Surrogate-model predictions

crystal; method; remark; work of separation [J/m^2]
Tc(10-10) on a ScTaO4(010) substrate; surrogate r2SCAN+rVV10; this method failed a lab check: work of separation; 1.36
YBO3(100) on a CaMg2N2(10-11) substrate; surrogate r2SCAN+rVV10; -; 1.31
Na2Se(110) on an AgAlTe2(101) substrate; surrogate r2SCAN+rVV10; -; 0.62
P4/mmm TaRu(101) on R-3m PtCoO2(01-12); surrogate r2SCAN+rVV10; -; 3.71
TaIr3(111) on a SnO2(101) substrate; surrogate r2SCAN+rVV10; this method failed a lab check: work of separation; 3.11
Cu(110) on a cubic ZnS(110) substrate; surrogate r2SCAN+rVV10; this method failed a lab check: work of separation; 1.29
P63/mmc V2AlC(0001) on Cmcm Ca3VN3(001); surrogate r2SCAN+rVV10; this method failed a lab check: work of separation; 2.42
I4/m Nb5Te4(110) on Fd-3m TiW(100) [bcc (100)]; surrogate r2SCAN+rVV10; -; 1.99
P4/mbm RbAlF4(001) on P42/mcm AgTaF6(001); surrogate r2SCAN+rVV10; -; 0.61
SnO2-terminated BaSnO3(001)/AgMg(110) interface; surrogate r2SCAN+rVV10; this method failed a lab check: a work of adhesion's change between two substrates; 2.07
HfN(110)/Ga(010) interface; surrogate r2SCAN+rVV10; this method has passed no lab check, and failed one on pairs that react; 2.59
BiOCl(001)/Ba(110) interface; surrogate r2SCAN+rVV10; this method failed a lab check: a work of adhesion's change between two substrates; 0.94